# Machine-learning estimates for possibly hypothetical materials (not first-principles results)

ML-r²SCAN+rVV10 gives Sr(001) on La2O3(0001) (A-type sesquioxide structure) (remark: this method failed a lab check) a separation work of 0.61 J m⁻².

ML-r²SCAN+rVV10 gives the interface between Pt(001) and B-terminated ZrB2(0001) (aluminium diboride structure) (remark: this method failed a lab check) a separation work of 5.13 J m⁻².

ML-r²SCAN+rVV10 predicts that the interface between Mo(110) and BeAl2O4(101) (olivine structure) (remark: this method failed a lab check) has a separation work of 1.82 J m⁻².

ML-r²SCAN+rVV10 predicts that the interface between Ir(001) and VC(001) (rock salt structure) (remark: this method failed a lab check) has a separation work of 3.91 J m⁻².

ML-r²SCAN+rVV10 gives the interface between Pt(111) and Hf-terminated HfB2(0001) (aluminium diboride structure) (remark: this method failed a lab check) a separation work of 6.13 J m⁻².

ML-r²SCAN+rVV10 predicts that the interface between Bi(0001) and ZrO2(−111) (baddeleyite structure) (remark: this method failed a lab check) has a separation work of 0.38 J m⁻².

ML-r²SCAN+rVV10 predicts that CuPd(110) on MgF2(101) (rutile structure) (remark: this method failed a lab check) has a separation work of 0.58 J m⁻².

ML-r²SCAN+rVV10 predicts that the interface between Ba(110) and Sr-terminated SrHfO3(101) (orthorhombic perovskite structure) (remark: this method failed a lab check) has a separation work of 0.88 J m⁻².

ML-r²SCAN+rVV10 predicts that the interface between Os(0001) and Ga-terminated Ti2GaC(0001) (211 MAX structure) (remark: this method failed a lab check) has a separation work of 4.31 J m⁻².

ML-r²SCAN+rVV10 gives the interface between Al(111) and Ni2Si(101) (Co2Si structure) (remark: this method failed a lab check) a separation work of 3.14 J m⁻².

ML-r²SCAN+rVV10 gives the interface between Au(111) and TiC(001) (rock salt structure) (remark: this method failed a lab check) a separation work of 1.84 J m⁻².

ML-r²SCAN+rVV10 gives the interface between Co(0001) and WB(112) (α-MoB structure) (remark: this method failed a lab check) a separation work of 4.37 J m⁻².

ML-r²SCAN+rVV10 predicts that the interface between Co(0001) and MoC(10−10) (tungsten carbide structure) (remark: this method failed a lab check) has a separation work of 4.81 J m⁻².

ML-r²SCAN+rVV10 predicts that the interface between Ni(001) and LaB6(111) (calcium hexaboride structure) (remark: this method failed a lab check) has a separation work of 3.13 J m⁻².

ML-r²SCAN+rVV10 predicts that the interface between Rh(001) and MgTiO3(10−14) (ilmenite structure) (remark: this method failed a lab check) has a separation work of 1.38 J m⁻².

ML-r²SCAN+rVV10 gives the interface between Fe(110) and ZnO(11−20) (wurtzite structure) (remark: this method failed a lab check) a separation work of 2.08 J m⁻².